A fitted model's guesses for real and hypothetical materials

Formula, Space group, Method, Result
tetragonal Al2Pd5Cu, "I4/mmm, no. 139", ML-DFT-r2SCAN, cohesive energy 4.52 eV atom⁻¹
Sr3ScV5Ga6N9, P3m1, ML-DFT-r2SCAN, phonon free energy at 298 K 25 meV/atom